- cubic AlAs(100) on top of tetragonal CdZnTe2(100) [zincblende (110)], coincidence cell 3: ML-r2SCAN+rVV10 with HSE06 band edges valence offset (film less substrate) -0.39 eV
- amorphous S22As21Si5Se52: ML-r2SCAN+D3 (remark: a learned potential made the glass) formation energy -0.08 eV/atom